the 4H-SiC–amorphous thulium oxide interface was studied in ML-r2SCAN with hybrid band edges (remark: a learned potential made the glass; this method failed a lab check; 4f levels left out), where its electron injection barrier equals -0.08 eV.
Within ML-r2SCAN with hybrid band edges, the 4H-SiC–amorphous Lu₀.₆Zr₀.₄O₁.₇ interface (remark: a learned potential made the glass; this method failed a lab check) is found to have an electron injection barrier of 0.34 eV.
Within ML-r2SCAN with hybrid band edges, the indium arsenide–amorphous Be₀.₆La₀.₄O₁.₀₃Ti₀.₁₁ interface (remark: a learned potential made the glass; this method failed a lab check) is found to have an electron injection barrier of 3.31 eV.
Within ML-r2SCAN with hybrid band edges, the tungsten disulfide monolayer–amorphous Al₀.₉Sn₀.₁O₁.₁₃N₀.₂₈ interface (remark: a learned potential made the glass; this method failed a lab check) is found to have an electron injection barrier of 0.79 eV.
Within ML-r2SCAN with hybrid band edges, amorphous Hf0.7Ga0.3O1.85 on InP (remark: a learned potential made the glass; this method failed a lab check) is found to have an electron injection barrier of 2.30 eV.
the molybdenum disulfide monolayer–amorphous Mg₂Sm₂O₅ interface was studied in ML-r2SCAN with hybrid band edges (remark: a learned potential made the glass; this method failed a lab check; 4f levels left out), where its electron injection barrier equals 3.24 eV.
Within ML-r2SCAN with hybrid band edges, the 4H-SiC–amorphous Si₀.₈La₀.₂O₁.₉ interface (remark: a learned potential made the glass; this method failed a lab check) is found to have an electron injection barrier of 2.59 eV.
the gallium nitride–amorphous Ge₀.₈B₀.₂O₁.₉ interface was studied in ML-r2SCAN with hybrid band edges (remark: a learned potential made the glass; this method failed a lab check), where its electron injection barrier equals 1.41 eV.
Within ML-r2SCAN with hybrid band edges, the 4H-SiC–amorphous dysprosium titanate interface (remark: a learned potential made the glass; this method failed a lab check; 4f levels left out) is found to have an electron injection barrier of -0.20 eV.
the gallium nitride–amorphous Nb₀.₈Al₀.₂O₂.₃ interface was studied in ML-r2SCAN with hybrid band edges (remark: a learned potential made the glass; this method failed a lab check), where its electron injection barrier equals 0.95 eV.
amorphous Hf2Sc2O7 on Ge was studied in ML-r2SCAN with hybrid band edges (remark: a learned potential made the glass; this method failed a lab check), where its electron injection barrier equals 2.72 eV.
Within ML-r2SCAN with hybrid band edges, the InGaAs₂–amorphous Ga₀.₈Nb₀.₂O₁.₇ interface (remark: a learned potential made the glass; this method failed a lab check) is found to have an electron injection barrier of 1.48 eV.
the gallium nitride–amorphous Ta₀.₈La₀.₂O₂.₃ interface was studied in ML-r2SCAN with hybrid band edges (remark: a learned potential made the glass; this method failed a lab check), where its electron injection barrier equals 1.47 eV.
Within ML-r2SCAN with hybrid band edges, the gallium nitride–amorphous Hf₀.₆Pr₀.₄O₁.₃₁N₀.₃₃ interface (remark: a learned potential made the glass; this method failed a lab check; 4f levels left out) is found to have an electron injection barrier of 1.39 eV.
the gallium nitride–amorphous Ta₀.₇Ho₀.₃O₁.₈₉N₀.₂₁ interface was studied in ML-r2SCAN with hybrid band edges (remark: a learned potential made the glass; this method failed a lab check; 4f levels left out), where its electron injection barrier equals 1.23 eV.
the InGaAs₂–amorphous Pr₀.₉Ti₀.₁O₁.₅₅ interface was studied in ML-r2SCAN with hybrid band edges, after melting in r2SCAN (remark: this method failed a lab check; 4f levels left out), where its electron injection barrier equals 2.71 eV.
the silicon–amorphous SiZnO₃ interface was studied in ML-r2SCAN with hybrid band edges, after melting in r2SCAN (remark: this method failed a lab check), where its electron injection barrier equals 0.89 eV.
Within ML-r2SCAN with hybrid band edges, the Ge₇Sn–amorphous lutetium oxide interface (remark: a learned potential made the glass; this method failed a lab check) is found to have an electron injection barrier of 3.01 eV.
Within ML-r2SCAN with hybrid band edges, the 4H-SiC–amorphous Dy₀.₇Er₀.₃O₁.₅ interface (remark: a learned potential made the glass; this method failed a lab check; 4f levels left out) is found to have an electron injection barrier of -0.22 eV.
Within ML-r2SCAN with hybrid band edges, the tungsten disulfide monolayer–amorphous Al₀.₈B₀.₂O₁.₅ interface (remark: a learned potential made the glass; this method failed a lab check) is found to have an electron injection barrier of 2.02 eV.
the In₂AsP–amorphous samarium oxide interface was studied in ML-r2SCAN with hybrid band edges (remark: a learned potential made the glass; this method failed a lab check; 4f levels left out), where its electron injection barrier equals 2.49 eV.
Within ML-r2SCAN with hybrid band edges, the InAlAs₂–amorphous GaTbO₃ interface (remark: a learned potential made the glass; this method failed a lab check; 4f levels left out) is found to have an electron injection barrier of 0.89 eV.
Within ML-r2SCAN with hybrid band edges, the silicon–amorphous Si₀.₉Hf₀.₁O₂ interface (remark: a learned potential made the glass; this method failed a lab check) is found to have an electron injection barrier of 2.95 eV.
Within ML-r2SCAN with hybrid band edges, amorphous In0.6Ti0.4O1.7 on GaN (remark: a learned potential made the glass; this method failed a lab check) is found to have an electron injection barrier of -0.28 eV.
Within ML-r2SCAN with hybrid band edges, amorphous Y0.9Ta0.1O1.6 on GaN (remark: a learned potential made the glass; this method failed a lab check) is found to have an electron injection barrier of 1.49 eV.
Within ML-r2SCAN with hybrid band edges, amorphous Hf0.9Ba0.1O1.9 on monolayer WS2 (remark: a learned potential made the glass; this method failed a lab check) is found to have an electron injection barrier of 2.37 eV.
Within ML-r2SCAN with hybrid band edges, amorphous Be0.5Si0.5O0.91N0.39 on GaN (remark: a learned potential made the glass; this method failed a lab check) is found to have an electron injection barrier of 3.34 eV.
Within ML-r2SCAN with hybrid band edges, the In₂AsP–amorphous B₀.₅Ti₀.₅O₁.₀₇N₀.₄₆ interface (remark: a learned potential made the glass; this method failed a lab check) is found to have an electron injection barrier of 1.93 eV.
Within ML-r2SCAN with hybrid band edges, the 4H-SiC–amorphous La₀.₈Zn₀.₂O₁.₄ interface (remark: a learned potential made the glass; this method failed a lab check) is found to have an electron injection barrier of -0.06 eV.
Within ML-r2SCAN with hybrid band edges, the molybdenum disulfide monolayer–amorphous GeTiO₄ interface (remark: a learned potential made the glass; this method failed a lab check) is found to have an electron injection barrier of 0.98 eV.
the tungsten diselenide monolayer–amorphous Nb₀.₇Zr₀.₃O₂.₃₅ interface was studied in ML-r2SCAN with hybrid band edges (remark: a learned potential made the glass; this method failed a lab check), where its electron injection barrier equals -0.21 eV.
Within ML-r2SCAN with hybrid band edges, the gallium nitride–amorphous aluminum niobate interface (remark: a learned potential made the glass; this method failed a lab check) is found to have an electron injection barrier of 1.34 eV.